La6MoO12 in R-3 was studied in ML-HSE06, where its predicted band gap equals 3.66 eV.